Machine-learning estimates, not calculations

Within estimated r2SCAN+rVV10, Pnma Co2Si(100) on Pm-3m AuZn(100) is found to have an interface separation energy of 3.7 J/m2.

Within estimated r2SCAN+rVV10, WS2(0001) (P63/mmc) on top of PbSe(111) (Fm-3m) is found to have an interface separation energy of 0.28 J/m2.